Rough figures, taken from calculations and perturbed at random

Compound, Space group, System, Functional, Remark, Result
θ-Al₂O₃, -, (Si_{Al}–V_{Al}) defect complex, approximate HSE06 hybrid DFT, the host may rearrange around Si_Al–v_Al(+2); the host may rearrange around Si_Al–v_Al(+1), double donor level (+2/+1) above Ev 0.16 eV
o-HfO₂, "Pca2₁, #29", (C_{O}–Zr_{Hf}) defect complex, approximate HSE06 hybrid DFT, -, Eb (isolated defects minus complex) for C_{O}′′ + Zr_{Hf}× -> (C_{O}–Zr_{Hf})′′ -0.06 eV
zinc-blende Si₀.₅Ge₀.₅, -, "(C_{Si}–P_{Ge}) defect complex, alloy in an ordered configuration", approximate HSE06 hybrid DFT, C_Si–P_Ge(0) can rearrange into a lower defect; C_Si(0) can rearrange into a lower defect, Eb (isolated defects minus complex) for neutral pair from neutral constituents 0.53 eV
diamond-cubic Ge, Fd-3m, S on Ge's site next to interstitial H, approximate HSE06 hybrid DFT, at or just beyond a band edge in HSE06, transition level (+1/-1) below Ec -0.33 eV
zinc-blende BN, "F-43m, #216", "Clᵢ diffusion, charge state +1", approximate r2SCAN meta-GGA, -, migration energy (Em) for three-dimensional transport 2.24 eV
monoclinic Ga₂O₃, -, (N_{O}–Gaᵢ) defect complex, approximate HSE06 hybrid DFT, N_O–Ga_i(+4) may not be converged, transition level (+4/+2) above Ev 0.2 eV
β-Si₃N₄, "P6₃/m, #176", "Hfᵢ diffusion, charge state +2, unpaired electrons: 2", approximate r2SCAN meta-GGA, -, migration barrier along [0 0 1] 0.63 eV
4H-SiC, P63mc, Cl on C's site next to N on C's site, approximate HSE06 hybrid DFT, -, Eb (isolated defects minus complex) for Cl_{C}× + N_{C}• -> (Cl_{C}–N_{C})• -0.33 eV
low quartz (SiO₂), -, (C_{Si}–Naᵢ) defect complex, approximate HSE06 hybrid DFT, C_Si–Na_i can rearrange into a lower defect, donor level (+1/0) above Ev 6.43 eV
bixbyite Sc₂O₃, "Ia-3, #206", "Geᵢ diffusion, charge state 0", approximate r2SCAN meta-GGA, -, migration energy (Em) for three-dimensional transport 1.21 eV
MgO, Fm-3m, "Sn migration by the interstitial mechanism, rock-salt, charge +2", approximate HSE06 hybrid DFT, -, migration energy (Em) for three-dimensional transport 1.9 eV
diamond cubic Si, -, (P_{Si}–Niᵢ) defect complex, approximate HSE06 hybrid DFT, -, Eb (isolated defects minus complex) for P_{Si}• + Niᵢ× -> (P_{Si}–Niᵢ)• 0.11 eV
InGaZnO₄, "P2/m, #10", "(Mg_{Zn}–Oᵢ) defect complex, alloy in an ordered configuration", approximate HSE06 hybrid DFT, -, Eb (isolated defects minus complex) for neutral pair from neutral constituents -0.34 eV
monoclinic ZrO₂, -, (Ge_{Zr}–Ti_{Zr}) defect complex, approximate HSE06 hybrid DFT, -, Eb (isolated defects minus complex) for neutral pair from neutral constituents 0.34 eV
zinc-blende InP, "F-43m, #216", "V_{In}-mediated Ti_{In} diffusion, charge state -2", approximate r2SCAN meta-GGA, -, migration energy (Em) for three-dimensional transport 1.35 eV
wurtzite GaN, "P6₃mc, #186", (Li_{Ga}–S_{N}) defect complex, approximate HSE06 hybrid DFT, -, acceptor level (0/-1) above Ev 0.53 eV
GaP, F-43m, "F migration by the interstitial mechanism, zinc-blende, charge -1", approximate r2SCAN meta-GGA, -, migration energy (Em) for three-dimensional transport 1.06 eV
hexagonal GeO₂, -, (Hf_{Ge}–Y_{Ge}) defect complex, approximate HSE06 hybrid DFT, Hf_Ge–Y_Ge(-1) is lower with its parts further apart; Y_Ge can rearrange into a lower defect, Eb (isolated defects minus complex) for Hf_{Ge}× + Y_{Ge}′ -> (Hf_{Ge}–Y_{Ge})′ -0.76 eV
sinoite (Si₂N₂O), -, (C_{N}–V_{N}) defect complex, approximate HSE06 hybrid DFT, C_N–v_N can rearrange into a lower defect, triple donor level (+3/+2) above Ev 0.39 eV
cubic diamond (C), -, (Al_{C}–P_{C}) defect complex, approximate HSE06 hybrid DFT, -, Eb (isolated defects minus complex) for Al_{C}′ + P_{C}• -> (Al_{C}–P_{C})× -1.06 eV
cubic Y2O3, Ia-3, Si on Y's site next to Zr on Y's site, approximate HSE06 hybrid DFT, -, Eb (isolated defects minus complex) for Fermi level at the host's own trapped hole's level -0.26 eV
wurtzite AlN, "P6₃mc, #186", (S_{N}–V_{N}) defect complex, approximate HSE06 hybrid DFT, -, Eb (isolated defects minus complex) for S_{N}• + V_{N}′ -> (S_{N}–V_{N})× 1.58 eV
zinc-blende AlAs, "F-43m, #216", (Be_{Al}–Si_{Al}) defect complex, approximate HSE06 hybrid DFT, -, Eb (isolated defects minus complex) for EF at the VBM 0.21 eV
ZB GaAs, -, (In_{Ga}–Se_{As}) defect complex, approximate HSE06 hybrid DFT, -, Eb (isolated defects minus complex) for EF at midgap 0.2 eV
ZnS, F-43m, "In migration by the interstitial mechanism, zinc-blende, charge +3", approximate r2SCAN meta-GGA, "In r2SCAN a form with the displaced host atom further from the guest, or the host further rearranged, lies up to 0.3 eV below the lowest compact form", migration energy (Em) for three-dimensional transport 1 eV
Ag, Fm-3m, "Au migration by the vacancy mechanism, fcc, on Ag's site, paired with a vacancy of Ag", approximate r2SCAN meta-GGA, -, migration energy (Em) for three-dimensional transport 0.78 eV
hcp Ru, "P6₃/mmc, #194", V_{Ru}-mediated Sn_{Ru} diffusion, approximate r2SCAN meta-GGA, -, Em (along [1 0 0] and possibly other directions) 2.6 eV
bixbyite In₂O₃, "Ia-3, #206", (Hf_{In}–V_{O}) defect complex, approximate HSE06 hybrid DFT, -, Eb (isolated defects minus complex) for Hf_{In}• + V_{O}• + e⁻ -> (Hf_{In}–V_{O})• -0.37 eV
SrTiO3, I4/mcm, "Pt migration by the interstitial mechanism, tetragonal, charge +2", approximate HSE06 hybrid DFT, -, migration energy (Em) for three-dimensional transport 3.92 eV
bcc Ta, "Im-3m, #229", Cᵢ diffusion, approximate r2SCAN meta-GGA, -, migration energy (Em) for three-dimensional transport 1.76 eV
rutile TiO₂, -, (Al_{Ti}–F_{O}) defect complex, approximate HSE06 hybrid DFT, sensitive to the host's soft mode, acceptor level (0/-1) above Ev 3.27 eV
bulk 2H-MoS₂, "P6₃/mmc, #194", "Hfᵢ diffusion, charge state 0", approximate HSE06 hybrid DFT, "In r2SCAN a form with the displaced host atom further from the guest, or the host further rearranged, lies up to 0.3 eV below the lowest compact form; If the spin changes on the way, to 2 unpaired electrons, the barrier in r2SCAN could be as low as 1.14 eV", migration energy in the (0 0 1) plane 1.44 eV